Machine-learning estimates, not calculations

{"formula": "bulk 2H-WS2", "case": "S vacancy paired with a single F atom replacing S at nearest-neighbour distance", "xc": "ML-predicted HSE06", "neutral binding energy [eV]": 0.28}
{"formula": "monoclinic HfO2", "case": "complex of the Ti_Hf substitutional defect and the Cu interstitial at nearest-neighbour separation", "xc": "ML-predicted HSE06", "remark": "shallow levels aren't counted", "0/-1 charge-state transition energy above the VBM [eV]": 4.95}
{"formula": "litharge-type SnO", "case": "N substituting for O paired with interstitial Cr at nearest-neighbour distance", "xc": "ML-predicted HSE06", "binding energy (positive if they attract) (N_O(-1) + Cr_i(+3) → N_O–Cr_i(+2)) [eV]": 1.14}
{"formula": "zinc-blende GaSb", "case": "Ga-site Si with an adjacent Ga vacancy in charge state +1", "xc": "ML-estimated HSE06", "diffusion barrier [eV]": 1.99}